Surrogate-model predictions

Within surrogate r2SCAN, Cl on the O site paired with a O vacancy in charge state +1 in In2O3 (bixbyite) is found to have an activation energy for migration of 2.69 eV.

The +2 state of W atom at an interstitial site in Si (diamond-cubic) was studied in ML-estimated r2SCAN, where its long-range migration barrier equals 1.64 eV.

Mn_N + V_N complex in TaN (WC-type) was studied in ML-r2SCAN, where its migration enthalpy equals 4.76 eV.

Within ML-estimated r2SCAN, diffusing S interstitials carrying total charge -2 in zinc-blende GaAs is found to have a migration enthalpy of 1.02 eV.

Within ML-predicted r2SCAN, zinc migration by the interstitial mechanism in SiO2 in P3221 (α-quartz, charge +1) is found to have a long-range migration barrier of 0.07 eV.

Sr on the Ge site paired with a Ge vacancy carrying total charge +2 in germanium was studied in ML-estimated HSE06, where its migration barrier equals 2.27 eV.

Within estimated r2SCAN, Zn_i [0] in InGaAs2 in P-4m2 (ordered zinc-blende) is found to have an activation energy for migration of 0.54 eV.

Within surrogate HSE06, Sn interstitial carrying total charge 0 in zinc-blende ZnTe is found to have a rate-limiting migration barrier of 0.68 eV.

Within ML-r2SCAN, C-site Mo with an adjacent C vacancy in charge state +1 in SiC (3C) is found to have a migration barrier of 5.46 eV.

Mobile interstitial Se [+2] in BeO in P63mc (wurtzite) was studied in ML-r2SCAN, where its migration barrier equals 2.15 eV.

Interstitial vanadium diffusion in zirconium oxide in P2_1/c (monoclinic, 3+ charge state) was studied in surrogate r²SCAN, where its migration barrier equals 2.4 eV.

Within estimated r2SCAN, interstitially diffusing Pt carrying total charge +3 in wurtzite ZnO is found to have a kinetic barrier to long-range diffusion of 1.08 eV.

Diffusing Ru interstitials, q = +4 in Y3Al5O12 in Ia-3d (garnet) was studied in ML-predicted r2SCAN, where its hopping barrier for long-range diffusion equals 1.48 eV.

B_i in the +1 charge state in wurtzite AlN was studied in estimated HSE06, where its activation energy for migration equals 1.33 eV.

C migration by the vacancy mechanism in GaP in F-43m (zinc-blende, on P's site, paired with a vacancy of P, charge 0) was studied in surrogate r2SCAN, where its migration barrier equals 2.62 eV.

Within surrogate HSE06, Nb migration by the interstitial mechanism in AlAs in F-43m (zinc-blende, charge +5) is found to have a migration barrier of 2.39 eV.

The Cl_F-V_F pair, q = -1 in CaF2 (fluorite-type) was studied in ML-r2SCAN, where its hopping barrier for long-range diffusion equals 2.97 eV.

Within surrogate HSE06, the Ti_Y-V_Y pair [-3] in bixbyite Y2O3 is found to have an activation energy for migration of 2.68 eV.

Diffusing Re interstitials with charge +2 in ZrSiO4 in I41/amd (zircon-type) was studied in surrogate r2SCAN, where its migration barrier equals 1.27 eV.

La(Al) diffusing via V(Al) in fcc Al was studied in ML-estimated r2SCAN, where its rate-limiting migration barrier equals 1.66 eV.

Interstitial He atoms carrying total charge 0 in InP in F-43m (zinc-blende) was studied in ML-r2SCAN, where its long-range migration barrier equals 0.82 eV.

The interstitial Zr atom in the +4 charge state in Cu2O in Pn-3m (cuprite) was studied in estimated r2SCAN, where its migration barrier equals 0.99 eV.

Within ML-estimated HSE06, Be_i in charge state 0 in bulk hexagonal BN is found to have an activation energy for migration of 0.27 eV.

Vacancy-mediated Ta diffusion in CdTe in F-43m (zinc-blende, on Cd's site, paired with a vacancy of Cd, charge +1) was studied in surrogate r2SCAN, where its migration barrier equals 1.52 eV.

Fe in interstitial configuration in the +4 charge state in crystalline InGaZnO4, with Ga and Zn ordered in rows was studied in ML-predicted r2SCAN, where its migration barrier equals 1.43 eV.

Within estimated HSE06, diffusing Zr interstitials [+2] in rhombohedral LiTaO3 is found to have a diffusion barrier of 2.28 eV.

Interstitial Hf atoms in charge state 0 in ZnSe (zinc-blende) was studied in surrogate r2SCAN, where its kinetic barrier to long-range diffusion equals 1.25 eV.

Within estimated r2SCAN, the As interstitial [+3] in Si3N4 (β-phase) is found to have a long-range migration barrier of 0.27 eV.

Within ML-estimated HSE06, the +1 state of interstitially diffusing Nb in YOF (rhombohedral) is found to have a hopping barrier for long-range diffusion of 1.98 eV.

I interstitial carrying total charge +3 in Al2O3 (corundum) was studied in estimated r2SCAN, where its activation energy for migration equals 2.82 eV.

Within surrogate r2SCAN, C(i) in the +2 charge state in BAs in F-43m (zinc-blende) is found to have a diffusion barrier of 1.17 eV.

Within surrogate HSE06, the +3 state of vacancy-mediated F_S (V_S partner) in zinc-blende ZnS is found to have a migration barrier of 1.62 eV.